{"formula": "Hf5Mg18Ni12O40", "sg": "Fm-3m", "xc": "ML-DFT (r2SCAN)", "formation energy [eV atom⁻¹]": -2.54}
{"formula": "CaRuAl11", "sg": "C2/m", "xc": "ML-DFT (r2SCAN)", "bulk modulus [GPa]": 93}
{"formula": "(In0.36La0.35Al0.24Ga0.05)2O3 glass", "xc": "ML-DFT (r2SCAN)", "remark": "a learned potential made the glass", "static k value": 17.3}
{"formula": "HfV8NiPtO18", "sg": "P1", "xc": "ML-r²SCAN+U and HSE06", "εs": 17.9}
{"formula": "fcc Cu", "case": "aluminum dissolved at low concentration", "xc": "ML-DFT (r2SCAN)", "enthalpy of dissolution of the solute from its elemental form [eV]": -0.76}
{"formula": "Cu3AsSb4", "sg": "I-42m", "case": "neutral missing arsenic atom, arsenic-rich environment", "xc": "ML-DFT (r2SCAN)", "defect formation enthalpy ΔHf [eV]": 1.09}
{"formula": "V2CoMgO4", "sg": "P4/mmm", "xc": "ML-DFT (r2SCAN)", "rigidity modulus [GPa]": 97}
{"formula": "arsenic-phosphorus glass (28 at.% As and 72 at.% P)", "xc": "ML-r²SCAN+rVV10", "remark": "a learned potential made the glass", "formation energy [eV atom⁻¹]": 0.08}
{"formula": "Ta-Hf-La-Al-O glass (cation ratio Ta:Hf:La:Al = 50:23:22:5)", "xc": "ML-r²SCAN+rVV10", "remark": "a learned potential made the glass", "formation energy [eV atom⁻¹]": -3.38}
{"formula": "TiSi2/InP(110) Schottky junction", "xc": "ML-DFT (r2SCAN)", "interfacial energy [J m-2]": 1.05}
{"formula": "TiCr2/GaP(110) Schottky junction", "xc": "ML-r²SCAN with HSE06 band edges", "remark": "this method failed a lab check", "φBn [eV]": 1.07}
{"formula": "K6Cu3Si2HgO11", "sg": "P-1", "xc": "ML-DFT (r2SCAN)", "conduction-band effective mass [m_e]": 12.3}
{"formula": "Pt(111) on IrO2(101)", "xc": "ML-r²SCAN+rVV10", "remark": "this method failed a lab check", "separation work [J m-2]": 2.36}
{"formula": "TiW/a-Al2O3 interface, interfacial oxygen 7 nm⁻²", "xc": "ML-DFT (r2SCAN)", "remark": "a learned potential made the glass", "rigid work of separation [J m-2]": 2.50}
{"formula": "a-Nb0.7Si0.3O2.35/Ge7Sn interface", "xc": "ML-r²SCAN with hybrid band edges", "remark": "a learned potential made the glass; this method failed a lab check", "conduction-band offset ΔEc (Nb0.7Si0.3O2.35 relative to Ge7Sn) [eV]": 1.60}
{"formula": "La-Ta-Hf-O glass (cation ratio La:Ta:Hf = 45:33:22)", "xc": "ML-r²SCAN with HSE06's shift", "remark": "a learned potential made the glass; this method failed a lab check", "predicted E_Tauc [eV]": 5.13}